silver cadmium gallium selenide (AgCd2GaSe4) (I-42m); ML-r2SCAN and r2SCAN+rVV10; high-frequency dielectric constant ε∞ 7.1
CO7Si2Sn (C2); ML-r²SCAN; high-frequency dielectric constant ε∞ 3.3
BDyO3 (R-3c); ML-HSE; high-frequency dielectric constant ε∞ 3.1
GeSe4Sn3 (Pmn21); ML-r2SCAN and r2SCAN+rVV10; high-frequency dielectric constant ε∞ 22
F2Ra2Se3Sn (Pnma); ML-r2SCAN and r2SCAN+rVV10; high-frequency dielectric constant ε∞ 4.6
HO4PbV (P-1); ML-r²SCAN; high-frequency dielectric constant ε∞ 4.3
SrLa3Mn3CrO12 (R3); ML-r2SCAN+U and HSE06; high-frequency dielectric constant ε∞ 9
Ac2Se6SiSr (P21/m); ML-HSE; high-frequency dielectric constant ε∞ 6.1
magnesium strontium titanium oxide (Mg3SrTi4O12) (Im-3m); ML-r²SCAN; high-frequency dielectric constant ε∞ 5.5
cadmium lanthanum selenide (CdLa2Se4) (Fd-3m); ML-r²SCAN; high-frequency dielectric constant ε∞ 6.3
CaCrInMg2N5 (P2); ML-r²SCAN; high-frequency dielectric constant ε∞ 6.5
BaNbO6RbZr (F-43m); ML-r²SCAN; optical dielectric constant calculated with r2SCAN 5.0
CsLi6BiO6 (Pmn21); ML-r2SCAN0; high-frequency dielectric constant ε∞ 3.1
niobium ruthenium germanide (Nb2Ru3Ge2) (R3m); ML-HSE; high-frequency dielectric constant ε∞ 24
ZrUH24C16O12 (P21/m); ML-HSE; high-frequency dielectric constant ε∞ 2.7
PrDyTeO2 (Pmmm); ML-HSE; high-frequency dielectric constant ε∞ 5.9